# Machine-learning estimates for possibly hypothetical materials (not simulated directly)

Calculations on a film of La2O2Te (101) [I4/mmm] on SrTiO3 (110) [Pm-3m] with ML-r²SCAN+rVV10 with HSE06 band edges yield a conduction offset (film less substrate) of 2.16 eV. With ML-r²SCAN+U shifted to the HSE06 gap, we obtain for SrNiF4 (P-1, No. 2) an onset of direct absorption at 1 per μm of 6.39 eV.